These calculated values have been blurred a little, so none is exact

approximate HSE06 gives carbon on the aluminum site neighboring fluorine on the oxygen site in α-alumina (remark: C_Al–F_O(-4) can rearrange into a lower defect; C_Al–F_O(-4) has rearranged away from the named sites; C_Al–F_O(-4) may not be converged; C_Al–F_O can rearrange into a lower defect; the host may rearrange around C_Al(-3)) a binding energy (positive if they attract) (Fermi level at the conduction band's bottom) of 5.15 eV.
approximate HSE06 predicts that C on As's site next to In on Ga's site in zinc-blende GaAs in F-43m has a binding energy (positive if they attract) (between neutral defects) of -0.19 eV.
approximate HSE06 predicts that niobium on the zirconium site neighboring a missing zirconium atom in monoclinic zirconia in P2₁/c (remark: the host may rearrange around Nb_Zr–v_Zr(0); the host may rearrange around v_Zr(0); v_Zr can rearrange into a lower defect) has a binding energy (positive if they attract) (between neutral defects) of 2.7 eV.
approximate HSE06 predicts that fluorine on the oxygen site neighboring titanium on the magnesium site in B1 magnesium oxide has a binding energy (positive if they attract) (Fermi level at the valence band's top) of -1.55 eV.
approximate HSE06 predicts that arsenic on the nitrogen site neighboring scandium on the gallium site in wurtzite gallium nitride has a binding energy (positive if they attract) (Fermi level at mid-gap) of -0.27 eV.
approximate HSE06 gives Ga on Si's site next to interstitial Mn in diamond cubic Si in Fd-3m a binding energy (positive if they attract) (Fermi level at the valence band's top) of 1.21 eV.
approximate HSE06 gives Zn on Al's site next to a vacancy of N in wurtzite AlN in P63mc a binding energy (positive if they attract) (Fermi level at the valence band's top) of 1.53 eV.
approximate HSE06 gives Sn on In's site next to a vacancy of Ga in InGaZnO4 in P2/m (an ordered alloy) (remark: Sn_In–v_Ga(+3) can rearrange into a lower defect; the host may rearrange around Sn_In–v_Ga(+3); the host may rearrange around v_Ga(0); v_Ga can rearrange into a lower defect) a binding energy (positive if they attract) (Sn_In(+1) + v_Ga(0) + 2 h⁺ → Sn_In–v_Ga(+3)) of 0.96 eV.
approximate HSE06 gives a hydrogen interstitial neighboring a hydrogen interstitial in 4H-silicon carbide in P6₃mc a binding energy (positive if they attract) (H_i(+1) + H_i(+1) → H_i–H_i(+2)) of -0.59 eV.
approximate HSE06 predicts that boron on the silicon site neighboring a fluorine interstitial in α-quartz silica (remark: B_Si–F_i(-2) is lower with its parts further apart; B_Si–F_i can rearrange into a lower defect; F_i can rearrange into a lower defect) has a binding energy (positive if they attract) (B_Si(-1) + F_i(-1) → B_Si–F_i(-2)) of -1.74 eV.
approximate HSE06 predicts that La on Hf's site next to S on O's site in monoclinic HfO2 in P21/c (remark: a level of La_Hf–S_O may be missing) has a binding energy (positive if they attract) (La_Hf(-1) + S_O(+2) → La_Hf–S_O(+1)) of 1.04 eV.